Machine-learning estimates, not calculations

With estimated r²SCAN+rVV10, we obtain for the P63/mmc Ti2InN(0001)/Pm-3n V3Sn(100) interface a work of separation per unit area of 4.1 J/m². With estimated r²SCAN+rVV10, we obtain for the Pnma Ir2Si(100)/P63/mmc Pr(0001) interface a work of separation per unit area of 4.2 J/m². Calculations on the Fddd TiSi2(111)/P4/nmm TmOI(001) interface with estimated r²SCAN+rVV10 (remark: this method failed a lab check: work of separation) yield a work of separation per unit area of 0.3 J/m². Calculations on the P63/mmc Mg(10-10)/Fm-3m TiC(100) interface with estimated r²SCAN+rVV10 yield a work of separation per unit area of 1.7 J/m². Calculations on the P6/mmm YGa2(10-11)/I4/mmm In(101) interface with estimated r²SCAN+rVV10 yield a work of separation per unit area of 1.5 J/m². With estimated r²SCAN+rVV10, we obtain for the Pnnm CuSe2(010)/I4/mcm Nb5Ge3(110) interface a work of separation per unit area of 3.3 J/m². Calculations on R-3m PdCoO2(0001) on Ibam V6Si5(010) with estimated r²SCAN+rVV10 yield a work of separation per unit area of 5.4 J/m². With estimated r²SCAN+rVV10, we obtain for Pm-3m CoGa(110) on P63/m Ti3Se4(10-10) a work of separation per unit area of 1.6 J/m². With estimated r²SCAN+rVV10, we obtain for the Cmcm AgCuS(001)/P-3m1 CaI2(0001) interface a work of separation per unit area of 0.2 J/m². Calculations on the F-43m SiGe(110)/I-42d CuAlSe2(103) interface with estimated r²SCAN+rVV10 yield a work of separation per unit area of 1.4 J/m². With estimated r²SCAN+rVV10, we obtain for the P4/mmm CoPt(101)/P-421m BaS3(101) interface (remark: this method failed a lab check: work of separation) a work of separation per unit area of 1.4 J/m². Calculations on Pm-3m Sr3BiN(110) on I-4 Cu2ZnSnS4(100) with estimated r²SCAN+rVV10 yield a work of separation per unit area of 1.1 J/m².